Machine-learning estimates, not calculations

When Cu3Au(111) on LaInO3(010) (orthorhombic perovskite structure) is calculated with ML-r2SCAN+rVV10 (remark: this method failed a lab check: a work of adhesion's change between two substrates), the work of separation is 1.89 J/m².